Estimates, from a fitted model

# ML-estimated formation enthalpy [eV per atom]
Yb3Cu2: -0.21
Ba₁₃Ge₂As₁₀: -1.2
BMo₃ (Pm3̄n, no. 223): -0.25
SbSe₁.₃₅S₀.₆₅: -0.23
GdFe0.12Cr0.88O3 (Pnma): -3.1
Hf₂PbSe₆: -1.1
Sb3Pt: -0.41
AgCu₂Se₂: -0.16
RuS₀.₇₆Se₁.₁₄: -0.61
CuH₂: 0.13
LuV₆Ge₆: -0.44
NiO₆: -0.23
InPH5BrO5 (P43212): -1.4
YbCl₆: -1.4
VIrSi: -0.69
In₂PdS₅: -0.58
ScAlCl6: -2.1
Yb0.9Dy0.1As: -1.4
SiRh₂: -0.72
NaCs₂N: -0.02
YBi₃B₄O₁₂: -2.3
B₄.₂₂₂Si₀.₁C₀.₉: -0.11
Gd₃Al₅S₁₂: -1.7
Sr₂C(NBr)₂: -1.6
Pd₃Zn₇: -0.43
HoBrO: -3.3
HoPrO₃: -3.8
Gd2Mn2O7: -2.9
As₂Mn₁.₉₈Cu₀.₀₂O₅: -1.7
MgRuO3: -1.9
CuSeO₄ (Pnma, no. 62): -0.8
AuRu₃Te₂ (I4₁32, no. 214): -0.14